Estimates, from a fitted model

# ML-estimated band gap energy [electron volts]; ML-estimated Young's modulus [gigapascals]
Lu2Se3 = 2.41, 74
Zn0.95Cd0.05Se = 2.59, 73
Sb1.99Co0.01S3 (space group Pnma, No. 62) = 1.68, 38.4
K2NaBH6 (space group Fm-3m, No. 225) = 4.99, 31.1
Se0.3Te0.7 = 0.71, 39.0
LiVZn0.8Ni0.2O4 = 2.50, 119
TmTiNbO6 = 3.60, 188
Cd0.97Zn0.03Te = 1.52, 38.5
TlBiS6As2 = 1.56, 34.6
Gd3.14Sc0.86S6 = 1.74, 92
Na6PS5Cl (space group F-43m, No. 216) = 3.41, 31.6
Ga0.56In0.44P = 1.99, 108
Ba2InTe5Bi = 1.18, 41.6
Be0.97S2Zn0.03 = 3.11, 112
Zn0.98Sn0.02O = 3.26, 116
GeRhSe = 0.97, 190